formula  symmetry  functional  hole mass [m_e]
Ga2Rb3Cl9  P6_3/mmc, #194  ML-r²SCAN+U+rVV10  2.95
AgSm3SiS7  P6_3, #173  ML-r2SCAN meta-GGA  1.42
Ba4SiTe6  Cc  ML-r²SCAN+rVV10  1.19
InB2Sb3O9  Pnma, #62  ML-r2SCAN meta-GGA  2.76
TeP2WS9  R3, #146  ML-r²SCAN+rVV10  2.53
Al(SeO4)(OH)  C2/c  ML-r²SCAN+U  2.84
Cu2LuKO4  P4/mmm, #123  ML-r2SCAN meta-GGA  0.59
K3RbGd4Cd4S12  P-421m  ML-r²SCAN+rVV10  1.43